About these data: all values are estimated by a machine-learned model of the named method and are neither calculated nor measured. Some random noise has been added.

Surrogate HSE06 predicts the total complex binding energy (summed formation energies of the neutral constituents minus that of the neutral cluster) for a monovacancy with two Be and two C substituted in its first shell in germanium to be 1.5 eV.
The surrogate r2SCAN solute segregation energy (energy with the dopant at its preferred interface site less that with it in the semiconductor) for the N_Si substitutional defect at the interface of Mo3Ga on Si(111) (remark: an idealized interface) is -2.2 eV.
Note that the surrogate r2SCAN impurity-modified work of separation for Sn(100) on β-YF3-type YF3(010) with 12.7 atoms of B per square nanometre trapped beneath the film (remark: not checked against measurements) is about 0.1 J/m².
For a system consisting of the Cr interstitial added to a cluster of three Bi substituted next to a vacancy in silicon, the surrogate HSE06 capture energy (drop in energy on adding one neutral interstitial to the neutral cluster) is about 0.97 eV.
For the Ni-on-Ge substitution next to a single Fe interstitial in SiGe, ordered as zinc blende (the real alloy is random) (remark: all defects neutral), the pairwise binding energy at the surrogate HSE06 level of theory is 2.1 eV.
The surrogate HSE06 prediction for the neutral binding energy (referenced to the two isolated neutral defects, positive if pairing is favoured) of 4H-SiC containing Ru on the Si sublattice and In on the Si sublattice as nearest neighbours is about 0.7 eV.
Method: surrogate r2SCAN; property: segregation energy (minimum dopant energy over interface sites minus its energy within the semiconductor); structure: interstitial Zr sitting between the Rh2Ge film and the SiGe(001) surface (remark: an idealized interface); value: -2.3 eV.
If surrogate HSE06 is used for Pd occupying one Te site directly beside As at a site normally held by Mo in monolayer MoTe2, the resulting association energy (energy released on pairing, with all species neutral) is 1.6 eV.
For an interstitial Pd atom paired with Na at an interstitial site at nearest-neighbour distance in zinc-blende BAs, the binding energy (separated minus paired, all defects neutral) at the surrogate HSE06 level of theory is 1.3 eV.
Density functional theory with surrogate r2SCAN puts the segregation energy per dopant atom for the Ni_i defect at the buried interface of NiGa (CsCl type)-covered Si(001) (remark: an idealized interface) at -1.48 eV.
We report the surrogate HSE06 neutral-state binding energy for one Mo atom in place of a host In atom as a nearest neighbour of the S_i defect in zinc-blende InP as 1.32 eV.
